Estimates for ideal, clean interfaces

Calculations on cubic Mo₃Al₂C(100) on cubic ScAl₃(111) with surrogate r²SCAN+rVV10 yield a work of separation of 3.33 J/m².

With surrogate r²SCAN+rVV10, we obtain for Cmcm NiB(110) on P21/c Ba3As14(010) (remark: this method failed a lab check: work of separation) a work of separation of 1.31 J/m².

With surrogate r²SCAN+rVV10, we obtain for Pm-3m PrB6(111) on P3121 AlPO4(0001) (remark: this method failed a lab check: work of separation) a work of separation of 1.18 J/m².

Calculations on cubic Al(111) on cubic HoN(100) with surrogate r²SCAN+rVV10 (remark: this method failed a lab check: work of separation) yield a work of separation of 1.53 J/m².

Calculations on Pm-3m YMg(111) on Fm-3m TaC(100) with surrogate r²SCAN+rVV10 yield a work of separation of 2.17 J/m².

Calculations on trigonal SrMg₂N₂(0001) on rhombohedral InSe(0001) with surrogate r²SCAN+rVV10 yield a work of separation of 0.44 J/m².

Calculations on cubic ScSb(100) on cubic NdCd(100) with surrogate r²SCAN+rVV10 yield a work of separation of 1.59 J/m².

Calculations on tetragonal Ti₅Si₄(001) on trigonal Co₂AlSi₂(112̄0) with surrogate r²SCAN+rVV10 yield a work of separation of 3.37 J/m².

With surrogate r²SCAN+rVV10, we obtain for Pnma Co2Si(100) on P63/mmc AlTi4N3(0001) a work of separation of 5.39 J/m².

Calculations on rhombohedral NiS(112̄0) on cubic Mo₃Al₂C(110) with surrogate r²SCAN+rVV10 yield a work of separation of 3.28 J/m².

With surrogate r²SCAN+rVV10, we obtain for cubic Nb(100) on cubic SrN₂O₆(100) (remark: this method failed a lab check: work of separation) a work of separation of 4.72 J/m².

Calculations on Mo(110) on CaTiO3(100) (orthorhombic perovskite structure) with surrogate r²SCAN+rVV10 (remark: this method failed a lab check: a work of adhesion's change between two substrates) yield a work of separation of 1.96 J/m².

Calculations on orthorhombic SrZnO₂(101) on orthorhombic BaZnOS(110) with surrogate r²SCAN+rVV10 yield a work of separation of 1.36 J/m².

With surrogate r²SCAN+rVV10, we obtain for Cmcm ScGe(001) on F-43m GaAs(100) (remark: this method failed a lab check: work of separation) a work of separation of 1.36 J/m².

With surrogate r²SCAN+rVV10, we obtain for the Nb(110)/Li-terminated LiAlO₂(101) interface (remark: this method failed a lab check: a work of adhesion's change between two substrates) a work of separation of 0.98 J/m².

With surrogate r²SCAN+rVV10, we obtain for Fm-3m Al(100) on P-6m2 NbN(10-11) a work of separation of 3.26 J/m².

With surrogate r²SCAN+rVV10, we obtain for orthorhombic ZrGe(110) on rhombohedral As(0001) a work of separation of 1.06 J/m².

With surrogate r²SCAN+rVV10, we obtain for Fm-3m Yb(111) on I4/mcm W5Si3(110) a work of separation of 2.68 J/m².

With surrogate r²SCAN+rVV10, we obtain for rhombohedral PdCoO₂(0001) on tetragonal Gd₂BiO₂(101) a work of separation of 3.82 J/m².

With surrogate r²SCAN+rVV10, we obtain for hexagonal Cr₂AlC(0001) on orthorhombic CuTe(001) a work of separation of 2.27 J/m².

With surrogate r²SCAN+rVV10, we obtain for Pnma SrRuO3(100) on I4/mmm NbPd3(001) a work of separation of 3.43 J/m².

Calculations on cubic YMg(100) on rhombohedral NaInS₂(101̄1) with surrogate r²SCAN+rVV10 (remark: this method failed a lab check: work of separation) yield a work of separation of 2.71 J/m².

With surrogate r²SCAN+rVV10, we obtain for tetragonal Ni₃P(101) on tetragonal Ta₃B₂(110) a work of separation of 4.78 J/m².

Calculations on cubic ZrRh₃(111) on cubic ScAl₃(111) with surrogate r²SCAN+rVV10 yield a work of separation of 4.74 J/m².